# Approximate values from a learned model for real and hypothetical materials (not simulated directly)

With ML-r²SCAN, we obtain for Cu2GdAsN in Cmcm a R(450 nm) of 36.4 %.
Calculations on CaMo5PRu2N6O in Fm-3m with ML-r²SCAN yield a R(450 nm) of 51.3 %.
With ML-r²SCAN, we obtain for AlCo6Mg5 in Immm a R(450 nm) of 51.0 %.
With ML-r2SCAN+rVV10, we obtain for Bi8Pt3Co in P2/m a R(450 nm) of 62.4 %.